Machine-learning estimates, not calculations

wurtzite GaN in P6_3mc, hexagonal, defect pair of a substitutional rhenium impurity at the gallium site and a substitutional zinc impurity at the gallium site
functional: ML-HSE06
binding energy Eb for EF at the VBM (energy cost of separating the pair): 1.06 eV

α-Al2O3, defect pair of a substitutional beryllium impurity at the aluminum site and a substitutional nitrogen impurity at the oxygen site
functional: ML-predicted HSE06
binding energy Eb for Be_Al[0] + N_O[+] ⇌ (Be_Al-N_O)[+] (energy cost of separating the pair): 2.01 eV

beta-SiC, defect pair of a substitutional germanium impurity at the silicon site and the carbon vacancy
functional: surrogate HSE06
binding energy Eb for Ge_Si[0] + V_C[0] ⇌ (Ge_Si-V_C)[0] (energy cost of separating the pair): 0.45 eV

monoclinic HfO2 in P21/c, interstitial Cr next to interstitial H
functional: estimated HSE06
binding energy Eb for Cr_i[-] + H_i[-] ⇌ (Cr_i-H_i)[2-] (energy cost of separating the pair): 0.09 eV

monoclinic Ga2O3, defect pair of a substitutional arsenic impurity at the oxygen site and a substitutional germanium impurity at the gallium site
functional: ML-predicted HSE06
binding energy Eb for As_O[+] + Ge_Ga[+] ⇌ (As_O-Ge_Ga)[2+] (energy cost of separating the pair): -0.28 eV

low quartz (SiO2), defect pair of a substitutional beryllium impurity at the silicon site and a substitutional nitrogen impurity at the oxygen site
functional: ML-estimated HSE06
binding energy Eb for neutral defects (energy cost of separating the pair): 2.83 eV